Compound; Space group; System; Functional; Remark; Result
Li14Cd2O9; P-3; Cd on Li's site; ML-HSE; further charges may be stable; ε(+1/0) − E_v 4.10 eV
rhombohedral Cs3Li3PbBr8; R-3m, no. 166; -; ML-r²SCAN+rVV10; -; heat of formation -1.71 eV/atom
monoclinic MnAsSe; P21/c, no. 14; (100) facet; ML-RPBE; -; RPBE adsorption energy of N 1.41 eV
trigonal BaSnV2O8; P-3, no. 147; Va_O defect; ML-DD-RSH-CAM; further charges may be stable; ε(+1/0) − E_v 5.20 eV
orthorhombic Ti3SbN; Imma, no. 74; -; ML-r²SCAN; -; elastic shear modulus 58 GPa
R-3m NaScO2(10-14) on Pnma Sr2Sn(001); -; -; ML-r²SCAN+rVV10; this method failed a lab check; interface separation energy 0.62 J m⁻²
hexagonal Ba3SrGa2Sb2O12; P63mc, no. 186; (20-21) facet; ML-r²SCAN; -; E_surf 1.29 J m⁻²
trigonal LiIrClF10; P-3, no. 147; (11-20) facet; ML-r²SCAN; -; E_surf 0.08 J m⁻²
I4/mmm Ba4As2O(001) on Ia-3 Y2O3(110); -; -; ML-r²SCAN+rVV10; this method failed a lab check; interface separation energy 1.03 J m⁻²
GeTeS glass (atomic ratio Ge:Te:S = 16:12:72); -; -; an ML model of a learned potential; -; volumetric mass density 2.81 g/cm3
cubic Ti8Ta18Mn; Im-3m, no. 229; -; ML-r²SCAN; -; heat of formation 0.06 eV/atom
SbSeS glass (atomic ratio Sb:Se:S = 11:22:67); -; -; ML-r²SCAN with HSE06's shift; "a learned potential made the glass; this method failed a lab check"; estimated Tauc gap energy E_T 1.80 eV